Machine-learning estimates, not calculations

At the estimated r2SCAN+rVV10 level, Cmcm Nb2B3(010) on Pna21 ZnGeN2(100) (remark: this method failed a lab check: work of separation) shows a work per unit area to separate the interface into two free surfaces of 3.1 J/m^2.
According to estimated r2SCAN+rVV10, Im-3m K(110) on P63/mmc Ru(10-10) has a work per unit area to separate the interface into two free surfaces of 1.4 J/m^2.
At the estimated r2SCAN+rVV10 level, a NiSi(111) [Pnma]/YSb(100) [Fm-3m] stack shows a work per unit area to separate the interface into two free surfaces of 2 J/m^2.
At the estimated r2SCAN+rVV10 level, I4/mmm Bi2O2Se(103) on P-3m1 MgBe2N2(0001) shows a work per unit area to separate the interface into two free surfaces of 0.8 J/m^2.
According to estimated r2SCAN+rVV10, a SrCl2(111) [Fm-3m]/In2Ge2O7(010) [C2/m] stack has a work per unit area to separate the interface into two free surfaces of 0.9 J/m^2.
According to estimated r2SCAN+rVV10, an Ag2BaSnS4(100) [I222]/KYS2(0001) [R-3m] stack has a work per unit area to separate the interface into two free surfaces of 0.2 J/m^2.
According to estimated r2SCAN+rVV10, a TlBr(100) [Pm-3m]/LaOF(100) [P4/nmm] stack has a work per unit area to separate the interface into two free surfaces of 0.6 J/m^2.
At the estimated r2SCAN+rVV10 level, Fm-3m Co(100) on P4mm BaTiO3(100) (remark: this method failed a lab check: work of separation) shows a work per unit area to separate the interface into two free surfaces of 2 J/m^2.
At the estimated r2SCAN+rVV10 level, a TiCoSb(100) [F-43m]/CsAu(110) [Pm-3m] stack shows a work per unit area to separate the interface into two free surfaces of 1.1 J/m^2.
According to estimated r2SCAN+rVV10, a NbP(103) [I41md]/Cr2AlC(0001) [P63/mmc] stack has a work per unit area to separate the interface into two free surfaces of 4.4 J/m^2.
According to estimated r2SCAN+rVV10, P21/m ZrS3(001) on P-31m SrSb2O6(10-11) has a work per unit area to separate the interface into two free surfaces of 0.3 J/m^2.
According to estimated r2SCAN+rVV10, a BaTiO3(110) [P4mm]/MgWO4(010) [P2/c] stack has a work per unit area to separate the interface into two free surfaces of 0.9 J/m^2.
At the estimated r2SCAN+rVV10 level, a RhTe(10-10) [P63/mmc]/PbS(110) [Fm-3m] stack (remark: this method failed a lab check: work of separation) shows a work per unit area to separate the interface into two free surfaces of 0.7 J/m^2.
At the estimated r2SCAN+rVV10 level, an InTe(100) [Fm-3m]/Zr9S2(001) [I41/amd] stack shows a work per unit area to separate the interface into two free surfaces of 2.6 J/m^2.
At the estimated r2SCAN+rVV10 level, a RuAl(100) [Pm-3m]/ZnS(110) [F-43m] stack (remark: this method failed a lab check: work of separation) shows a work per unit area to separate the interface into two free surfaces of 2.7 J/m^2.
At the estimated r2SCAN+rVV10 level, Y(0001) on PtCoO2(11−20) (delafossite type) (remark: this method has passed no lab check, and failed one on pairs that react) shows a reversible work per unit area to separate the interface into two free surfaces of 4.7 J/m^2.